BaLa2PtO5 (space group P4/mbm), nitrogen on the oxygen site
functional: ML-DFT-HSE06
remark: further charges may be stable
transition level above valence band (0/-1): 1.4 eV

TeO3 (space group R-3c), Ni on Te's site
functional: ML-r2SCAN with HSE06 band edges
remark: further charges may be stable
transition level above valence band (0/-1): 1.2 eV

MgMoN2 (space group P63/mmc), manganese on the molybdenum site
functional: ML-r2SCAN with HSE06 band edges
remark: further charges may be stable
transition level above valence band (0/-1): 0.4 eV

GeSeS (space group P21/c), phosphorus on the selenium site
functional: ML-r2SCAN+rVV10 with HSE06 band edges
remark: further charges may be stable
transition level above valence band (0/-1): 1.4 eV

GdCaGaO4 (space group Pnma), N on O's site
functional: ML-r2SCAN with HSE06 band edges
remark: further charges may be stable
transition level above valence band (0/-1): 2.5 eV

ZnS (space group F-43m), lithium on the zinc site
functional: ML-r2SCAN with HSE06 band edges
remark: further charges may be stable
transition level above valence band (0/-1): 0.3 eV

GeS2 (space group P42/nmc), Ni on Ge's site
functional: ML-DFT-HSE06
remark: further charges may be stable
transition level above valence band (0/-1): 0.7 eV

ordered Ba0.5Sr0.5ZnOSe (space group P3m1), nitrogen on the oxygen site
functional: ML-r2SCAN with HSE06 band edges
remark: further charges may be stable
transition level above valence band (0/-1): 1.9 eV